{"compound": "Ba9Y2Fe6Ni6Se6O19", "space_group": "C222_1", "method": "ML-DFT (r2SCAN)", "CB1–CB2 separation within the CBM spin channel [eV]": 0.03}